Estimated by a model fitted to DFT

According to ML-estimated DFT-HSE06, a Sn–Sc defect pair (SnSi–ScSi) in α-quartz O2Si has a binding energy (Sc(Si)⁻ + Sn(Si)⁰ -> (Sc(Si)–Sn(Si))⁻, positive means attraction) of -0.12 eV.